Rough figures, taken from calculations and perturbed at random.

For Al-site C complexed with Al-site Y (CAl–YAl) in alpha-aluminium oxide (R-3c), the donor ionization energy (+/0) at the approximate HSE06 level of theory is about 3.58 eV.
Estimated (+/−) CTL below the CBM for In-site Hf complexed with a native O interstitial (Hf_In–O_i) in InGaZnO4 (indium gallium zinc oxide) (P2/m, ordered alloy phase) (approximate HSE06): about 0.3 eV.
The approximate HSE06 result for the (3−/4−) CTL below the CBM of Zn on Al's site next to a vacancy of Al in wurtzite AlN (P63mc) (remark: Zn_Al–v_Al(-4) may not be converged; Zn_Al–v_Al can rearrange into a lower defect) is 2.1 eV.
For O-site C complexed with Hf-site Zr (CO–ZrHf) in HfO2 (hafnium dioxide) (Pca21) (remark: the host may rearrange around C_O–Zr_Hf(+4); C_O–Zr_Hf(+4) may not be converged), we find the approximate HSE06 (4+/3+) CTL below the CBM to be 3.31 eV.
Here the (−/2−) CTL below the CBM for Ge on C's site next to Mg on C's site in C (Fd-3m) is given by approximate HSE06 as 0.82 eV.
For B-site C complexed with a H interstitial defect (C_B–H_i) in c-boron nitride, approximate HSE06 gives the donor ionization energy (+/0) as about 2.92 eV.
In the case of O-site Cl complexed with Al-site Zn (ClO–ZnAl) in alpha-aluminium oxide (R-3c), the (2+/+) CTL below the CBM from approximate HSE06 is about 7.76 eV.
At the approximate HSE06 level, the (2+/0) CTL below the CBM for As on Si's site next to interstitial Cl in diamond cubic Si (Fd-3m) is about 0.50 eV.
As for N-site As (AsN) in wurtzite aluminium nitride (P63mc) (remark: As_N can rearrange into a lower defect; at or just beyond a band edge in HSE06), the (0/−) CTL below the CBM with approximate PBE0 comes out at about 0.34 eV.
Within the approximate HSE06 approximation, the (0/−) CTL below the CBM for Al-site Mg complexed with a N vacancy (MgAl–VN) in wurtzite aluminium nitride (P63mc) takes the value 0.9 eV.
When a Hf vacancy complexed with a H interstitial defect (V_Hf–H_i) in m-hafnium dioxide (remark: the host may rearrange around v_Hf–H_i(+1); the host may rearrange around v_Hf–H_i(0)) is treated with approximate HSE06, the donor ionization energy (+/0) is about 4.59 eV.
